Estimated by a model fitted to DFT

Ni at an interstitial site immediately neighbouring Sr occupying one Al site in wurtzite AlN was studied in ML-HSE06, where its defect-pair binding energy for Sr_Al(-1) + Ni_i(+2) → Sr_Al–Ni_i(+1) equals 1.76 eV.

Lithium replacing a hafnium atom beside substitutional lithium on the hafnium sublattice in monoclinic HfO2 was studied in ML-estimated HSE06, where its complex binding energy for total charge -2 equals 1.2 eV.

Interstitial Ni atoms in charge state +2 in BAs (zinc-blende) was studied in surrogate r2SCAN, where its activation energy for migration equals 1.72 eV.

Within ML-predicted HSE06, the 1NN complex of Na at an interstitial site with a single H interstitial in bulk 2H-MoS2 is found to have a binding energy of the neutral pair of 1.08 eV.

A single Te atom replacing Ge next to Pt on the Ge sublattice in germanium was studied in estimated HSE06, where its energy released by the reaction Pt_Ge(-1) + Te_Ge(+2) → Pt_Ge–Te_Ge(+1) equals 0.99 eV.

P on O's site next to W on Si's site in zircon, ZrSiO4 was studied in estimated HSE06, where its defect-pair binding energy for P_O(-1) + W_Si(-1) → P_O–W_Si(-2) equals 0.51 eV.

Se_int^0 in ZnTe (F-43m) (zinc-blende) was studied in ML-predicted HSE06, where its migration barrier equals 0.68 eV.

The H_i defect paired with Co at an interstitial site at nearest-neighbour distance in silicon was studied in estimated HSE06, where its binding energy (positive if they attract) (Fermi level at the conduction band's bottom) equals 1.21 eV.

The Cu_B-Nb_B pair in cubic BN was studied in estimated HSE06 (remark: shallow levels aren't counted), where its position of the +2/+1 level above the VBM equals 0.17 eV.

Within ML-estimated HSE06, a nearest-neighbor pair of a K_i interstitial and La on the Hf site in hafnon (HfSiO4) (remark: shallow levels aren't counted) is found to have a position of the 0/-2 level above the VBM of 6.49 eV.

A complex of carbon substituting for oxygen and an I_O substitution in α-quartz SiO2 was studied in ML-predicted HSE06, where its pair binding energy at total charge -1 equals 3.44 eV.

Within estimated r2SCAN, mobile interstitial Sb [+3] in MgO (Fm-3m) (rock-salt) is found to have a hopping barrier for long-range diffusion of 2.31 eV.